Machine-learning estimates, not calculations

tetragonal SrTiO3 (I4/mcm), La on Sr's site next to Sb on Sr's site
functional: ML-estimated HSE06
complex binding energy ((La_Sr-Sb_Sr)^{2+} from La_Sr^{+} + Sb_Sr^{+}, energy released on pairing): -0.06 eV

rutile SnO2 (P42/mnm), Re on Sn's site next to interstitial F
functional: ML-predicted HSE06
complex binding energy ((Re_Sn-F_i)^{2+} from Re_Sn^{3+} + F_i^{-}, energy released on pairing): 1.33 eV

4H-SiC, (Cd_Si + Cu_i) complex
functional: ML-HSE06
remark: shallow levels aren't counted
(0/-) CTL above the VBM: 0.81 eV

MgO (Fm-3m), Sc on Mg's site next to Zr on Mg's site
functional: surrogate HSE06
complex binding energy (neutral defects, energy released on pairing): 0.58 eV

wurtzite GaN (P63mc), Hf on Ga's site next to O on N's site
functional: ML-estimated HSE06
complex binding energy (Fermi level in the middle of the gap, energy released on pairing): -0.52 eV

zincblende GaP (F-43m, cubic), (Cu_Ga + F_i) complex
functional: surrogate HSE06
complex binding energy ((Cu_Ga-F_i)^{0} from Cu_Ga^{-} + F_i^{+}, energy released on pairing): 0.82 eV

corundum (Al2O3), (As_O + W_Al) complex
functional: ML-estimated HSE06
remark: shallow levels aren't counted
(6+/5+) CTL above the VBM: 0.61 eV

beta-Si3N4 (P63/m), vacancy of N next to interstitial O
functional: surrogate HSE06
complex binding energy (neutral defects, energy released on pairing): 3.62 eV

diamond cubic Si, (In_Si + Zn_Si) complex
functional: ML-predicted HSE06
remark: shallow levels aren't counted
(0/-) CTL above the VBM: 0.51 eV

monoclinic Ga2O3, defect pair of Be replacing Ga and vanadium in an interstitial position
functional: ML-estimated HSE06
complex binding energy ((Be_Ga-vanadium_i)^{0} from Be_Ga^{-} + vanadium_i^{+}, energy released on pairing): 1.05 eV

w-AlN, (Nb_Al + Be_i) complex
functional: ML-HSE06
remark: shallow levels aren't counted
(0/-) CTL above the VBM: 5.18 eV

zincblende GaAs (F-43m, cubic), (Cu_Ga + F_As) complex
functional: ML-HSE06
remark: shallow levels aren't counted
(0/2-) CTL above the VBM: 1.32 eV